Surrogate-model predictions

film of rhombohedral BaTiF6(10-10) on orthorhombic BaI2(100) | ML-estimated r2SCAN+rVV10 | work of separation 0.35 J/m²
In(101) on WO2(111) (tugarinovite structure) | ML-estimated r2SCAN+rVV10 (remark: this method has passed no lab check, and failed one on pairs that react) | work of separation 1 J/m²